Learned estimates of DFT results for materials that may not exist.

We ran ML-r2SCAN+rVV10 on CuAu(101) on ZrSiO4(100) (zircon structure) (remark: this method failed a lab check) and found that its work of separation is 0.75 J/m².
When Nb(110) on ZnGa2O4(001) (spinel structure) is calculated with ML-r2SCAN+rVV10 (remark: this method failed a lab check), the work of separation is 2.07 J/m².
We ran ML-r2SCAN+rVV10 on Y(0001) on Sc-ended ScB2(0001) (aluminium diboride structure) (remark: this method failed a lab check) and found that its work of separation is 2.46 J/m².
When the interface between Pb(111) and MoC(10−10) (tungsten carbide structure) is calculated with ML-r2SCAN+rVV10 (remark: this method failed a lab check), the work of separation is 1.66 J/m².
We ran ML-r2SCAN+rVV10 on the interface between Pb(111) and LiTaO3(10−10) (lithium niobate structure) (remark: this method failed a lab check) and found that its work of separation is 0.35 J/m².
We ran ML-r2SCAN+rVV10 on the interface between V(110) and Mo2N(101) (anti-anatase structure) (remark: this method failed a lab check) and found that its work of separation is 5.32 J/m².
When Ta(110) on Sc2Si2O7(111) (thortveitite structure) is calculated with ML-r2SCAN+rVV10 (remark: this method failed a lab check), the work of separation is 1.88 J/m².
When the interface between Mg(0001) and MgAl2O4(001) (spinel structure) is calculated with ML-r2SCAN+rVV10 (remark: this method failed a lab check), the work of separation is 0.46 J/m².
We ran ML-r2SCAN+rVV10 on the interface between Al(111) and VN(110) (rock salt structure) (remark: this method failed a lab check) and found that its work of separation is 2.90 J/m².
When the interface between Ir(001) and SrMoO4(001) (scheelite structure) is calculated with ML-r2SCAN+rVV10 (remark: this method failed a lab check), the work of separation is 1.10 J/m².
We ran ML-r2SCAN+rVV10 on the interface between Mo(110) and MoSi2(110) (molybdenum disilicide structure) (remark: this method failed a lab check) and found that its work of separation is 4.92 J/m².
When CoAl(110) on SrHfO3(001) (orthorhombic perovskite structure) is calculated with ML-r2SCAN+rVV10 (remark: this method failed a lab check), the work of separation is 1.53 J/m².
We ran ML-r2SCAN+rVV10 on Fe(110) on N-ended TaN(11−21) (ε-TaN structure) (remark: this method failed a lab check) and found that its work of separation is 3.44 J/m².
We ran ML-r2SCAN+rVV10 on the interface between Li(110) and TiSi2(111) (C54 structure) (remark: this method failed a lab check) and found that its work of separation is 1.88 J/m².
When the interface between Zn(0001) and MgB2(10−11) (aluminium diboride structure) is calculated with ML-r2SCAN+rVV10 (remark: this method failed a lab check), the work of separation is 1.71 J/m².
We ran ML-r2SCAN+rVV10 on the interface between Ce(001) and KCl(110) (rock salt structure) (remark: this method failed a lab check) and found that its work of separation is 0.47 J/m².
When the interface between Y(0001) and LaGaO3(120) (orthorhombic perovskite structure) is calculated with ML-r2SCAN+rVV10 (remark: this method failed a lab check), the work of separation is 2.85 J/m².
When the interface between TiAl(101) and LiTaO3(10−10) (lithium niobate structure) is calculated with ML-r2SCAN+rVV10 (remark: this method failed a lab check), the work of separation is 1.76 J/m².
When Pb(111) on Bi2O3(010) (bismite structure) is calculated with ML-r2SCAN+rVV10 (remark: this method failed a lab check), the work of separation is 0.37 J/m².
We ran ML-r2SCAN+rVV10 on the interface between CuPd(110) and ZnAl2O4(001) (spinel structure) (remark: this method failed a lab check) and found that its work of separation is 1.09 J/m².
When the interface between La(111) and LiNbO3(11−20) (lithium niobate structure) is calculated with ML-r2SCAN+rVV10 (remark: this method failed a lab check), the work of separation is 2.13 J/m².
We ran ML-r2SCAN+rVV10 on the interface between CuPd(110) and Ta2Si(101) (CuAl2 structure) (remark: this method failed a lab check) and found that its work of separation is 4.19 J/m².
When the interface between Pt(111) and LaGaO3(120) (orthorhombic perovskite structure) is calculated with ML-r2SCAN+rVV10 (remark: this method failed a lab check), the work of separation is 1.39 J/m².
We ran ML-r2SCAN+rVV10 on the interface between Tl(0001) and SrO(110) (rock salt structure) (remark: this method failed a lab check) and found that its work of separation is 0.92 J/m².
When the interface between Rh(111) and PbWO4(101) (scheelite structure) is calculated with ML-r2SCAN+rVV10 (remark: this method failed a lab check), the work of separation is 0.87 J/m².
We ran ML-r2SCAN+rVV10 on the interface between Pb(001) and SiO2(100) (rutile structure) (remark: this method failed a lab check) and found that its work of separation is 0.24 J/m².
When the interface between Rh(001) and VSi-terminated V3Si(001) (A15 structure) is calculated with ML-r2SCAN+rVV10 (remark: this method failed a lab check), the work of separation is 5.70 J/m².
When Re(0001) on V-ended V2AlC(0001) (211 MAX structure) is calculated with ML-r2SCAN+rVV10 (remark: this method failed a lab check), the work of separation is 5.85 J/m².
When the interface between Rh(111) and NbN(110) (rock salt structure) is calculated with ML-r2SCAN+rVV10 (remark: this method failed a lab check), the work of separation is 4.21 J/m².
We ran ML-r2SCAN+rVV10 on the interface between Ca(111) and Si-terminated CoSi(111) (FeSi structure) (remark: this method failed a lab check) and found that its work of separation is 2.66 J/m².
When AgMg(110) on Nb2O5(111) (B-type pentoxide structure) is calculated with ML-r2SCAN+rVV10 (remark: this method failed a lab check), the work of separation is 1.23 J/m².
We ran ML-r2SCAN+rVV10 on the interface between Tl(0001) and WC-terminated W2C(110) (ζ-Fe2N structure) (remark: this method failed a lab check) and found that its work of separation is 1.80 J/m².